Values estimated by a neural network (not simulated directly).

[ML-r2SCAN+rVV10] Rb7ScTi3GeSe12 (P2): bulk modulus K = 23 GPa
[ML-LDA] Cr3CAs (Cmcm, #63), (001) surface: surface energy = 2.0 J m-2
[ML-r2SCAN+rVV10 with HSE06 band edges] Fm-3m YSe(100) on R-3m CdCl2(0001) (remark: this method failed a lab check): electron Schottky barrier = 0.1 eV
[ML-r2SCAN+rVV10 with HSE06 band edges] monolayer GeSe on Cd(10-10) (remark: this method failed a lab check): electron Schottky barrier = 0.8 eV
[ML-r2SCAN+rVV10] Bi2Te2Se(0001)/PbZrO3(100), lattice match 2 (remark: this method failed a lab check): work of separation W_sep = 0.3 J m-2
[ML-r2SCAN+rVV10 with HSE06 band edges] BiOCl monolayer/Al(111) interface (remark: this method failed a lab check): electron Schottky barrier = -0.3 eV
[ML-r2SCAN+rVV10 with HSE06 band edges] I4/mmm In(101) on F-43m GaAs(110) (remark: this method failed a lab check): electron Schottky barrier = 0.9 eV
[ML-r2SCAN+D3] amorphous As49Ge9Se42 (remark: a learned potential made the glass): formation energy per atom (ΔEf) = 0.0 eV atom⁻¹
[ML-r2SCAN+rVV10] Al(001) bonded to WO2(100) (tugarinovite structure) (remark: this method failed a lab check): work of separation W_sep = 1.8 J m-2
[an ML model of the study of a defect (r2SCAN, against HSE06's band edges)] Bi2BaO6 (P-31m, #162), H interstitial (H_{i}) (remark: further charges may be stable): defect formation energy at mid-gap under the most favorable growth conditions = -0.4 eV
[ML-r2SCAN+U] CrGeVO6 (P42nm, #102), (110) surface: ionization potential = 6.9 eV
[ML-HSE06] beta-cuprous tetrachloroaluminate: predicted bandgap = 4.6 eV
[ML-HSE06 + spin-orbit coupling] Zn0.1875Mg0.8125Se0.625Te0.375/InAs0.75Sb0.25 interface on GaSb(110) (remark: this method failed a lab check): conduction band offset Ec(InAs0.75Sb0.25) − Ec(Zn0.1875Mg0.8125Se0.625Te0.375) = -1.2 eV
[ML-r2SCAN+rVV10] Be2CaSi6As4 (P63, #173) (remark: without LO-TO splitting): highest-frequency Γ mode without LO–TO splitting = 565 cm^-1
[ML-r²SCAN] La12SbRhSe7S2 (P-3m1): bulk modulus K = 69 GPa
[ML-r²SCAN] Y2In on AlSb(001): interfacial energy σ = -0.7 J m-2
[ML-HSE06 + spin-orbit coupling] Hg0.125Mg0.875S0.5625Te0.4375/GaAs0.625Sb0.375 interface on In0.875Al0.125As(001) (remark: this method failed a lab check): valence band offset Ev(Hg0.125Mg0.875S0.5625Te0.4375) − Ev(GaAs0.625Sb0.375) = -1.3 eV
[ML-r2SCAN+rVV10 with HSE06 band edges] GaTe monolayer/Ti3C2Cl2 interface (remark: this method failed a lab check): electron Schottky barrier = 1.0 eV
[ML-r2SCAN, quasi-harmonic to first order] RbV2MoO8 (P-1): average linear CTE at 300 K (r2SCAN) = 12 ppm/°C
[ML-r2SCAN+rVV10] ZnCa4Ba3Sb6 (P1, #1), 300 K: lattice contribution to thermal conductivity in the isotopically pure limit = 1.2 W/(m·K)
[ML-r2SCAN+rVV10] PbClF(001)/CaAl4O7(11-1) (remark: this method failed a lab check): work of separation W_sep = 0.8 J m-2
[ML-r²SCAN] K3Ti8O17 (#8), one titanium and one potassium atom with their lattice sites swapped, charge: 0: formation energy of a close antisite pair = 3.3 eV
[ML-r2SCAN+rVV10, quasi-harmonic to first order] K2MgCdSb2 (P-4m2): average linear CTE at 300 K (r2SCAN) = 19 ppm/°C
[ML-r2SCAN+rVV10] UCaRb2Te4 (P2/m, #10), (100) surface, from the bulk band edges: ionization potential = 3.3 eV